## Na2MgTe2 in P-1, No. 2
ML-HSE06 results
electronic permittivity: 4.46

## LaScSe3 in Pnma, No. 62
ML-r2SCAN results
bulk modulus: 68 GPa